Machine-learning estimates, not calculations

surrogate r2SCAN+rVV10 run on Mg₃Nb₆O₁₁(011̄2) covered by RuSb₂(010) finished: interface separation energy = 1.4 J/m^2
surrogate r2SCAN+rVV10 run on AgInTe₂(001) covered by LiF(100) finished: interface separation energy = 0.2 J/m^2
surrogate r2SCAN+rVV10 run on SrHg(100) covered by NiS(101̄1) finished: interface separation energy = 3 J/m^2
surrogate r2SCAN+rVV10 run on ZrS₂(0001) covered by InGaN₂(010) [wurtzite (10-10)] finished: interface separation energy = 0.6 J/m^2
surrogate r2SCAN+rVV10 run on PdSi(101) covered by HfTe₂(0001) finished: interface separation energy = 0.8 J/m^2
surrogate r2SCAN+rVV10 run on Pmmn Cu3Sn(100) on R-3m KLaTe2(0001) (remark: this method failed a lab check: work of separation) finished: interface separation energy = 0.3 J/m^2
surrogate r2SCAN+rVV10 run on P63/mmc Ti3Al(0001) on I-42d AgGaS2(103) (remark: this method failed a lab check: work of separation) finished: interface separation energy = 2.8 J/m^2
surrogate r2SCAN+rVV10 run on cubic CdS(111)B covered by Ta(111) (remark: this method failed a lab check: work of separation) finished: interface separation energy = 2.9 J/m^2
surrogate r2SCAN+rVV10 run on MgSe₂(100) covered by YP(100) (remark: this method failed a lab check: work of separation) finished: interface separation energy = 0.7 J/m^2
surrogate r2SCAN+rVV10 run on I-42m Cu2WS4(001) on P42/nmc ZrO2(100) finished: interface separation energy = 0.4 J/m^2
surrogate r2SCAN+rVV10 run on LiO(0001) covered by AgAlSe₂(103) finished: interface separation energy = 0.5 J/m^2
surrogate r2SCAN+rVV10 run on CaCd₂Sb₂(011̄1) covered by CaAg(010) (remark: this method failed a lab check: work of separation) finished: interface separation energy = 1.3 J/m^2
surrogate r2SCAN+rVV10 run on RuSi(100) covered by Pt(111) (remark: this method failed a lab check: work of separation) finished: interface separation energy = 4.1 J/m^2
surrogate r2SCAN+rVV10 run on Ir(111) coating on TeO₂(101) (remark: this method failed a lab check: a work of adhesion's change between two substrates) finished: work of interfacial separation per unit area = 0.9 J/m^2
surrogate r2SCAN+rVV10 run on Ta₂Ni(101) covered by hexagonal NbN(101̄1) finished: interface separation energy = 4.7 J/m^2
surrogate r2SCAN+rVV10 run on Cd(0001) covered by Au(111) finished: interface separation energy = 2 J/m^2